Formula, Symmetry, Method, Remark, Result
amorphous Si11Se8Te81, -, ML-r2SCAN+D3, a learned potential made the glass, formation energy 0.06 eV/atom
ZrSe2 monolayer on an Au(111) electrode, -, ML-r2SCAN+rVV10 with HSE06 band edges, this method failed a lab check, electron barrier 0.26 eV
film of ZrSi2(010) on AlSb(100), -, ML-r2SCAN+rVV10, this method failed a lab check, work of separation 1.97 J/m²
Sr3Si2Fe6O16, P-1, ML-r²SCAN, -, electron effective mass 20.9 electron masses